Compound & Space group & Case & Functional & Remark & Result \\
\hline
orthorhombic La$_{3}$AlO$_{6}$ & Cmc2$_{1}$, No. 36 & T/K = 300 & ML-r2SCAN & - & isotopically pure lattice thermal conductivity 3.10 W/(m K) \\
monoclinic AlTe & C2/m, No. 12 & - & ML-HSE06+D3 & - & formation energy -0.41 eV per atom \\
amorphous Si$_{0.62}$Lu$_{0.16}$B$_{0.14}$Y$_{0.08}$O$_{1.32}$N$_{0.33}$ & - & - & ML-r2SCAN+rVV10 & a learned potential made the glass & formation energy -2.68 eV/atom \\
SrSi/O-terminated diamond(001) & - & - & ML-r2SCAN & - & interface energy -4.04 J/m² \\